Estimates for ideal, clean interfaces

Crystal  Functional  Remark  Work of separation [J/m²]
Ti₄O₅ (001) on top of SnO₂ (110)  ML-predicted r2SCAN+rVV10  this method failed a lab check: work of separation  2.3
Hf₅Te₄ (110) on top of ScGe (010)  ML-predicted r2SCAN+rVV10  -  1.3
Ca (001) bonded to W₂C (111) (ζ-Fe2N structure)  ML-predicted r2SCAN+rVV10  this method has passed no lab check, and failed one on pairs that react  2.4
SnF₃ (111) on top of CaSnF₆ (01-12)  ML-predicted r2SCAN+rVV10  -  0.3